AlCr5Mo4 (No. 123), pair of Al_Cr and Cr_Al antisite defects, charge: 0; ML-DFT (r2SCAN); formation energy of a close antisite pair -0.01 eV
SrNi2Ti2O7 (No. 14); ML-hybrid DFT (HSE06); predicted energy gap 4.12 eV
a-Se0.6Sb0.27Te0.13; ML-r²SCAN+D3 (remark: a learned potential made the glass); formation energy per atom -0.07 eV/atom
W(110) on Sb2O3(100) (valentinite type); ML-r²SCAN+rVV10 (remark: this method failed a lab check); ideal work of separation (W_sep) 1.04 J/m²
LaInS3 (Pnma); ML-DFT (r2SCAN) (remark: without LO-TO splitting); top zone-centre optical mode 327 cm⁻¹
LaCuOSe(102) (P4/nmm) grown on SrTiO3(100) (Pm-3m); ML-r²SCAN+rVV10 (remark: this method failed a lab check); separation work 1.46 J/m²
a-Te0.59Se0.2Sb0.15P0.06; ML-r²SCAN+rVV10 (remark: a learned potential made the glass); Young's modulus E 19.2 GPa
AlGaN2(000-1)–SrGe interface; ML-r²SCAN with HSE06 band edges (remark: this method failed a lab check); Schottky barrier height for electrons 2.47 eV
Y3InVS7 (No. 32); ML-DFT (r2SCAN) (remark: without LO-TO splitting); top zone-centre optical mode 377 cm⁻¹
Hg2Ta2O7 (Fd-3m); ML-r²SCAN+rVV10; G 84 GPa
Ba2CaGe2O7 (No. 113), oxygen-site fluorine (F_O), in the growth that favours it most; ML-r²SCAN with HSE06 band edges (remark: further charges may be stable); defect formation energy at mid-gap 0.58 eV
MnIn2Te4Pt7 (No. 83); ML-r²SCAN+rVV10; G 29.3 GPa
Al0.9Hf0.1O1.55/Si gate stack; ML-r²SCAN with hybrid band edges (remark: a learned potential made the glass; this method failed a lab check); electron tunneling barrier 1.61 eV
(100)-oriented ordered Cd0.875Zn0.125Te surface (No. 216); ML-RPBE; E_ads(H) from RPBE 1.41 eV
InAs/InAs0.1875P0.8125 on InP(001); ML-HSE06 + SOC (remark: this method failed a lab check); valence band offset E_v(InAs) − E_v(InAs0.1875P0.8125) 0.47 eV
Cmcm YSi(001) on Ia-3 Y2O3(110); ML-r²SCAN+rVV10 with HSE06 band edges (remark: this method failed a lab check); Schottky barrier height for electrons 1.35 eV